Predictions of a model fitted to DFT for materials that may not exist (not first-principles results):

We ran ML-r2SCAN+rVV10 on 39.9Al2O3·32.2ZrO2·28SrO glass (remark: a learned potential made the glass) and found that its formation energy is -3.36 eV/atom.
When 59.9HfO2·19.8Y2O3·20.4ZrO2 glass is calculated with ML-r2SCAN+rVV10 (remark: a learned potential made the glass), the formation energy is -3.77 eV/atom.
When 61ZnO·39CaO glass is calculated with ML-r2SCAN+rVV10 (remark: a learned potential made the glass), the formation energy is -2.13 eV/atom.
When amorphous In47Zn32Sn21 oxide is calculated with ML-r2SCAN+rVV10 (remark: a learned potential made the glass), the formation energy is -1.71 eV/atom.